Formula	Symmetry	Functional	G [GPa]
Y3Zn4Pt2	P-62m	ML-r2SCAN	29.2
tetragonal Ge2As	P4/nmm	ML-r2SCAN	36.1
HfMg5In	P4/mmm	ML-LDA	28.4
cubic WNiIrAl	F-43m	ML-r2SCAN	60
tetragonal P3Se	P42/n	ML-r2SCAN+rVV10	15.5
Rb2CoF6	Fm-3m	ML-r2SCAN+U	9.2
orthorhombic Ga5AlSb5As	Pmm2	ML-r2SCAN	35.6
monoclinic Ba6YTiZnO7	C2/m	ML-r2SCAN	30.3